Rough figures, taken from calculations and perturbed at random.

For Na in an interfacial interstitial site of the Ge-on-Si(110) heterostructure (0.8 x 10^14 cm^-2), the approximate r2SCAN meta-GGA segregation energy from bulk Si is -0.45 eV.
Note that the approximate HSE06 hybrid DFT migration barrier for 3D diffusion for Au migration by the interstitial mechanism in C (Fd-3m, diamond-cubic, charge -1) is 7.59 eV.
In approximate r²SCAN+rVV10 with HSE06 band edges, the valence band offset ΔE_v (positive if lower in La2O2S) associated with Cccm SrGa2Te4(010) on P-3m1 La2O2S(0001) is 0.94 eV.
The table lists the approximate PBE0 binding energy E_b (positive if bound) for N_O (q = -1) + Ga_i (q = +1) -> (N_O–Ga_i) (q = 0) for N on O's site next to interstitial Ga in β-Ga2O3 (C2/m) as 1.10 eV.
Q: What is the approximate HSE06 hybrid DFT binding energy E_b (positive if bound) for neutral defects for Y_Al-N_i in 2H-AlN? A: 0.4 eV.
Approximate HSE06 hybrid DFT binding energy E_b (positive if bound) for C_Al (q = +2) + La_Al (q = +1) -> (C_Al–La_Al) (q = +3) for C_Al-La_Al in alpha-Al2O3 (remark: C_Al–La_Al(+3) may not be converged; the host may rearrange around C_Al–La_Al(+3)): 0.69 eV.
Entry for P6222 NbGe2(0001) on I-42d SiO2(101) (remark: this method failed a lab check: a barrier's change between two metals on one substrate): approximate r²SCAN+rVV10 with HSE06 band edges φ_Bp = 3.85 eV.
Method: approximate r2SCAN meta-GGA; property: lowest calculated energy vs. the NN pair (charge -1, separation 3.74 Å); structure: C on N's site next to Sc on Ga's site in wurtzite GaN (P63mc); value: about -0.6 eV.
Evaluating the conduction band offset ΔE_c (positive if lower in Cu2HgSiTe4) for the InGaAs2(100) [P-4m2] [zincblende (110)]/Cu2HgSiTe4(001) [I-42m] heterojunction with approximate r²SCAN+rVV10 with HSE06 band edges gives -0.69 eV.
Q: What is the approximate r²SCAN+rVV10 with HSE06 band edges valence band offset ΔE_v (positive if lower in WTeSe) for the 2D heterostructure WTeSe/PtSe2 (remark: this method failed a lab check: barrier for holes)? A: about -0.1 eV.
Approximate r²SCAN (VASP, on a learned potential's structure, cutoff ev: 450, grain ang: 13.5, mesh ang: 32, relaxed ang: 9) segregation energy normalised per defect for the carbon-decorated Σ5(210) grain boundary of copper (solute in interstice 3, 2-fold supercell): about -0.87 eV.
The approximate HSE06 + spin-orbit coupling prediction for the electron barrier height shift of substitutional Se on Si site 1 of plane 2, with 4 Si nearest neighbors, in sample 14 of an amorphous Ti0.50Si0.50 contact to Si is about 0.1 eV.
In approximate r²SCAN (VASP, relaxed), the electron barrier height shift associated with B for Si in plane 3 (site 2, with 4 Si as neighbours) at a contact of amorphous Ti0.33Si0.67 on Si, sample 3 is about 0.63 eV.
